Properties predicted by machine learning for real and hypothetical materials (not calculations):

## tetragonal La3Be2Au4N11 in P4bm
ML-DFT-HSE06 results
predicted bandgap: 1.10 eV

## BAs4S3Br3 in P21/m
ML-DFT-HSE06 results
predicted bandgap: 2.93 eV

## Ta4Rh5Sb5 in I-4
ML-DFT-HSE06 results
predicted bandgap: 1.56 eV

## orthorhombic BiPO4 in Cmcm
ML-DFT-HSE06 results
predicted bandgap: 4.81 eV

## monoclinic Ca3CuMg2(PO4)4 in C2/c
ML-DFT-HSE06 results
predicted bandgap: 4.15 eV

## cubic K4Tb12Al4SiSn12 in I23
ML-DFT-HSE06 results
remark: 4f levels left out
predicted bandgap: 0.05 eV

## K3U2O7 in Cmcm
ML-DFT-HSE06 results
predicted bandgap: 3.04 eV

## triclinic C21H28Br2Po6 in P1
ML-DFT-HSE06 results
predicted bandgap: 1.95 eV

## Fe(SeO4)(OH) in P21/c
ML-HSE06+D3 results
predicted bandgap: 3.96 eV

## triclinic Gd11NbF36 in P1
ML-DFT-HSE06 results
predicted bandgap: 3.34 eV

## orthorhombic Ba2AgTeSe5 in Cmc2_1
ML-DFT-HSE06 results
predicted bandgap: 0.00 eV

## monoclinic Sr6Co3FeO12 in C2
ML-DFT-HSE06 results
predicted bandgap: 2.52 eV

## orthorhombic VZn2In4SiO12 in Pmn2_1
ML-DFT-HSE06 results
predicted bandgap: 2.57 eV

## Cu2Si3O7 in P21/m
ML-GW (G0W0@r2SCAN) results
predicted bandgap: 4.41 eV

## Sr3PbO4 in Fmm2
ML-DFT-HSE06 results
predicted bandgap: 2.81 eV

## trigonal Ta2NbN3O3 in P-3
ML-DFT-HSE06 results
predicted bandgap: 2.67 eV

## Na2GaAlS4 in I-42m
ML-DFT-HSE06 results
predicted bandgap: 3.91 eV

## orthorhombic K2HfO3 in Pnma
ML-DFT-HSE06 results
predicted bandgap: 5.16 eV

## orthorhombic OAu4Zn2 in Cmmm
ML-DFT-HSE06 results
predicted bandgap: 0.00 eV

## monoclinic NiY6Se5 in C2/m
ML-DFT-HSE06 results
predicted bandgap: 0.00 eV

## Eu3Ca3InNi4O15 in P1
ML-DFT-HSE06 results
predicted bandgap: 0.00 eV

## orthorhombic Na8(N3)7(OH) in Pmm2
ML-DFT-HSE06 results
predicted bandgap: 4.73 eV

## monoclinic C4H8Br2N4Zn in P2_1/c
ML-DFT-HSE06 results
predicted bandgap: 5.84 eV

## trigonal Na4Ca2SiP4 in P3
ML-DFT-HSE06 results
predicted bandgap: 1.77 eV

## Th3Ni3Bi4 in I-43d
ML-G0W0 with spin-orbit coupling results
predicted bandgap: 0.59 eV

## Li2CoCl5 in Cm
ML-DFT-HSE06 results
predicted bandgap: 2.07 eV

## BiMoO4Cl in C2/m
ML-DFT-HSE06 results
predicted bandgap: 4.00 eV

## triclinic Ba3Ta4Sb6Ru2O27 in P1
ML-DFT-HSE06 results
predicted bandgap: 2.15 eV

## monoclinic Sr2PbMoO6 in C2/m
ML-HSEsol results
predicted bandgap: 2.16 eV

## monoclinic Ba8La3N8 in C2/m
ML-DFT-HSE06 results
predicted bandgap: 0.00 eV

## rhombohedral Bi14O13S8 in R3
ML-HSE06+D3 results
predicted bandgap: 2.13 eV

## orthorhombic Ca7CdAg4I20 in Fdd2
ML-DFT-HSE06 results
predicted bandgap: 3.49 eV